Predictions of a model fitted to DFT for possibly hypothetical materials (not simulated directly):

crystal & space group & functional & SOC-corrected cohesive energy [eV/atom] \\
\hline
SnGaCuSe3 & P2_1/m & ML-r2SCAN & 3.25 \\
YbIr2 & I-42m & ML-r2SCAN & 5.76 \\
MgNiSn3 & I4mm & ML-r2SCAN & 3.10 \\
Hf2NiPt3 & Cmmm & ML-r2SCAN & 6.34 \\
Rb2PtBr6 & R-3 & ML-r2SCAN+rVV10 & 2.87 \\
C8H4N4O2Ti & C222_1 & ML-r2SCAN+rVV10 & 5.61 \\
Mg5Ge2Pt6Au19 & I4/mmm & ML-r2SCAN & 3.87 \\
CoTe3 & R-3 & ML-r2SCAN+rVV10 & 2.93 \\
AlSr9NaSi9O29 & P-1 & ML-r2SCAN & 6.23 \\
PbThSb & P4/nmm & ML-r2SCAN+rVV10 & 4.35 \\
ScNiCu2 & Pnma & ML-r2SCAN & 4.38 \\
Al2CoIr & P4/mmm & ML-r2SCAN & 5.39 \\
Ga2AuPt2MgLa3 & P4/mmm & ML-r2SCAN & 4.53 \\
ZnZr4Al3 & Pmmm & ML-r2SCAN & 4.73 \\
Bi4Y5Rb4K2Te9 & P-6m2 & ML-r2SCAN+rVV10 & 3.55 \\
Fe10Ru2Au & Immm & ML-r2SCAN & 4.69 \\